crystal	symmetry	functional	stiffness coefficient c44 [GPa]
Sr4Zr3Ti2O14	P4/mmm	ML-DFT-r2SCAN	97.7
Na2HTeSO5F3	P21/c	ML-DFT-r2SCAN	15.5
Sr3In2As4	Pnnm	ML-r2SCAN+rVV10	30.6
BaRhPtGa2	P4/nmm	ML-DFT-r2SCAN	33.8